ML estimates:

We ran an ML model of the study of adsorption in HSE06+D4 (starting from r²SCAN+U's structures) on the (100) surface of Gd3GaO6 (space group Cmc21) and found that its CO adsorption energy (HSE06+D4) is -0.5 eV. We ran ML-r2SCAN on Fe3Ni3Ga2 (space group Pmmm) and found that its plasma frequency ωp is 4.3 eV. When Gd3NbO7(010) [Cmcm] covered by TiRu(100) [Pm-3m] is calculated with ML-r²SCAN+rVV10 with HSE06 band edges (remark: this method failed a lab check; 4f levels left out), the n-type barrier height is 1.0 eV. When CaAg6 (space group P4/nbm) is calculated with ML-r2SCAN, the plasma frequency ωp is 5.8 eV. When a-Hf0.54Zr0.26Si0.2O1.263N0.491 is calculated with ML-r²SCAN+rVV10 (remark: a learned potential made the glass), the density is 7.4 g/cc. When RbLiUS3 (space group Cmcm) (temperature: 300) is calculated with ML-r²SCAN+rVV10, the mean κ_lat at room temperature with no phonon–isotope scattering (r2SCAN phonon BTE) is 2.5 W/(m K). When S in Ta at 900 K is calculated with ML-r2SCAN, the grain-boundary segregation free energy ΔG_seg is -2.3 eV. We ran ML-r²SCAN with HSE06 band edges on Ni4B3/diamond(100) (remark: this method failed a lab check) and found that its n-type barrier height is 4.5 eV. We ran ML-r²SCAN+rVV10 with HSE06 band edges on Mg2Si(110) [Fm-3m] covered by Pd2B(101) [Pnnm] (remark: this method failed a lab check) and found that its n-type barrier height is 0.2 eV. When Ge covered by amorphous Zr0.7Hf0.3O1.22N0.52 is calculated with ML-r²SCAN with hybrid band edges (remark: a learned potential made the glass; this method failed a lab check), the conduction-band edge of the insulator above that of the semiconductor is 1.5 eV. When K2BaYSe3Br (space group P21/m) is calculated with ML-HSE06, the predicted band gap Eg is 2.9 eV. When the In0.3125Al0.6875N/Al0.25Ga0.75N interface, (10−10) orientation, at the in-plane lattice constant of ZnO is calculated with ML-HSE06 with spin–orbit coupling (remark: this method failed a lab check), the valence-band edge of the first layer above that of the second layer is 0.0 eV. When a-SiO2/(Ho,Ce)Ox/a-HfO2 (Ho:Ce = 75:25 in the interlayer) is calculated with ML-r2SCAN (remark: a learned potential made the glass; this method failed a lab check; the HfO2 is largely crystalline), the threshold voltage shift is -0.41 V. When F-43m NbFeSb(110) on F-43m CdSe(100) is calculated with ML-r²SCAN+rVV10 with HSE06 band edges, the valence-band edge of the film above that of the substrate is 0.9 eV. When monolayer GaSe on Sb(01-12) is calculated with ML-r²SCAN+rVV10, the rigid work of separation is 0.3 J m-2. We ran an ML model of a calculation of effective masses (r²SCAN on HSE06's structure, without spin-orbit coupling) on Y6SnN12 (space group P1) and found that its direction-averaged hole mass is 2.2 m₀. We ran ML-r²SCAN+rVV10 with HSE06 band edges on GaSe(0001) [P63/mmc] covered by YGa2(10-11) [P6/mmm] (remark: this method failed a lab check) and found that its n-type barrier height is 0.3 eV. When ZrIr2/AlP(001) is calculated with ML-r2SCAN, the interfacial energy γ is 0.7 J m-2. We ran ML-r²SCAN+rVV10 on LiBaLaMoO6 (space group R3) and found that its bulk modulus B is 102 GPa. We ran ML-r²SCAN and r²SCAN+rVV10 on MgCoS2 (space group I-42d) and found that its low-frequency dielectric constant is 7. When V and B on each other's sites in NbVB4 (space group Immm) (charge: 0) is calculated with ML-r2SCAN, the energy cost of swapping two nearby atoms is 5.2 eV. When Ti8GaSn6Ru16Pt2 (space group I-4) is calculated with ML-r2SCAN, the plasma frequency ωp is 2.2 eV. When a film of Ni(001) on InTaO4(010) is calculated with ML-r²SCAN+rVV10 with HSE06 band edges, the n-type barrier height is 1.8 eV. We ran ML-r²SCAN with hybrid band edges on GaSb covered by amorphous Hf0.9Si0.1O1.45N0.36 (remark: a learned potential made the glass; this method failed a lab check) and found that its conduction-band edge of the insulator above that of the semiconductor is 2.0 eV.